Surrogate-model predictions

| compound | space group | case | method | result |
|---|---|---|---|---|
| α-Al2O3 | - | (In_Al–Mg_Al) defect complex | ML-predicted HSE | complex binding energy for neutral defects (energy cost of separating the pair) 0.16 eV |
| monoclinic HfO2 | P21/c | In on Hf's site next to interstitial O | surrogate HSE | complex binding energy for neutral defects (energy cost of separating the pair) 0.9 eV |
| monoclinic ZrO2 | P21/c, No. 14 | (V_Zr–Na_i) defect complex | estimated HSE | complex binding energy for Fermi level at the host's own trapped hole's level (energy cost of separating the pair) 1.68 eV |